| crystal | symmetry | theory | density [g/cm³] |
|---|---|---|---|
| SrMgGaAl2 | I4mm | ML-r2SCAN | 3.42 |